# Approximate values from a learned model for materials that may not exist (not calculations)

non-crystalline silicon yttrium boron oxide (Y/(Si+Y+B) = 0.07, B/(Si+Y+B) = 0.06)
functional: ML-r2SCAN+rVV10
remark: a learned potential made the glass
formation energy: -3.00 eV/atom

a-Ca–Ti–Ga (61 at.% Ca, 30 at.% Ti and 9 at.% Ga)
functional: ML-DFT (r2SCAN)
remark: a learned potential made the glass
formation energy: 0.15 eV/atom

amorphous Zr86Co14 oxide
functional: ML-r2SCAN+rVV10
remark: a learned potential made the glass
formation energy: -3.48 eV/atom

amorphous Sn47Zn36Mg17 oxide
functional: ML-r2SCAN+rVV10
remark: a learned potential made the glass
formation energy: -1.87 eV/atom